Note: every value here is a machine-learned estimate of the named method's result; none was calculated or measured. Some random noise has been added.

According to ML-r2SCAN, the interfacial work of separation for an interface holding Mn at an areal density of 3.9 nm^-2 between Co(0001) and CaF2(111) (fluorite type) (remark: not checked against measurements) equals about 0.71 J/m2.
Turning to CuAu(101) on YOF(0001) (rhombohedral oxyfluoride type) with an amount of Cl equivalent to 0.61 ML where the two meet (remark: not checked against measurements), the ML-r2SCAN relaxed work of separation (impurity left on the energetically preferred surface) amounts to 0.1 J/m2.
For Fe on Zn's site next to Sb on Te's site in ZnTe (F-43m), the binding energy of the complex (positive = bound) for neutral pair from neutral constituents expected from ML-HSE06 is about 2.2 eV.
The predicted impurity-modified work of separation for an overlayer of Ta(110) on ZrO2-terminated BaZrO3(001) (cubic perovskite type) with Cl at 0.44 monolayer coverage at the buried interface (remark: not checked against measurements), using ML-r2SCAN, is about 0.1 J/m2.
